# Values estimated by a neural network

ZrTiNb [C2/m, #12] / ML-r²SCAN / mean imaginary dielectric constant ε₂ due to interband transitions at wavelengths of 800 to 2500 nm: 57.9
Rb4Mg4NiH14 [P-4m2] / ML-r²SCAN / pressure derivative of the band gap: 6 meV/GPa
Y6Mg5O16 [Cmce, #64] / ML-r2SCAN+U / predicted min. direct gap: 3.71 eV
SiB2S3 [Im-3, #204] / ML-r2SCAN shifted to the HSE06 gap / predicted optical absorption onset relative to Eg: 0.269 eV
Ba2Ca2Sb3 [C2/m] / ML-r2SCAN with spin–orbit coupling / CB spin splitting: 0.0 meV
Hf5In4Mn [P4/mmm, #123] / ML-r²SCAN / maximum local spin magnetic moment μ_spin within a sphere: 3.22 Bohr magnetons
CaAtF [P4/nmm] / ML-r2SCAN with spin–orbit coupling / spin-splitting coefficient αVB: 0.0000 eV Å
CaRhPd2O [P4/mmm, #123] / ML-r²SCAN / small-sphere absorption in water over the 400–700 nm range: 19.6 μm²/μm³
Mn2CrSbS6 [Cc, #9] / ML-r2SCAN+rVV10 / current spin polarization: 98 %
Lu2NiSb2 [R-3m, #166] / ML-r²SCAN / imaginary dielectric function ε2 (interband only) at 1.5 eV: 17.9
Nb2FeCo3Cu2Mo3Pt [I4/mmm, #139] / ML-r²SCAN / TCW: -67 K
Cu3Rh2N [Cmmm, #65] / ML-r²SCAN / product of bulk resistivity and mean free path (ρ0λ) along the optimal axis: 7.4 ×10⁻¹⁶ Ω m²
Mg(NO3)2 (magnesium nitrate) [R-3, #148] / ML-r²SCAN / pressure derivative of the band gap: 4 meV/GPa
F-43m CdS(110)/I-42d CaSiN2(110) / ML-r2SCAN+rVV10 / interface dipole potential: 1.24 eV
Ca2NbVO6 [I4/m, #87] / ML-r2SCAN+U / vibrational Helmholtz free energy at 298 K: 39 meV/atom
Rb4MgNp3O12 [Im-3m] / ML-r²SCAN / energy difference from the first conduction band to the next with the same spin: 0.02 eV